Estimated by a model fitted to DFT

{"compound": "hexagonal Co (101̄0) deposited on Ta₂Si (211)", "method": "ML-estimated r2SCAN+rVV10", "work of separation W_sep [J m-2]": 4.77}
{"compound": "Pm-3m FeCo(110) on Fd-3m Mg2GeO4(110)", "method": "ML-estimated r2SCAN+rVV10", "remark": "this method failed a lab check: work of separation", "work of separation W_sep [J m-2]": 1.81}